Estimates from a network trained on simulations for materials that may not exist (not simulated directly):

ML-HSE06 gives LiBi3O2(PO4)2 (P1, no. 1) an estimated energy gap of 4.58 eV.

ML-r2SCAN predicts that Ag2CdSiSe3S (010) (Cm, no. 8) has a specific surface energy of 0.39 J/m².